Within ML-r²SCAN+rVV10 and r²SCAN, PdN2F3 [C2/m] is found to have an electron-polaron binding energy E_b of 112 meV.